Surrogate-model predictions

Calculations on an aluminum dopant on a silicon site neighboring the oxygen self-interstitial (Al$_{Si}$–O$_{i}$) in alpha-quartz SiO$_{2}$ with ML-predicted HSE06 hybrid DFT (remark: shallow levels aren't counted) yield a (1-/0) acceptor level above the valence band of 2.78 eV.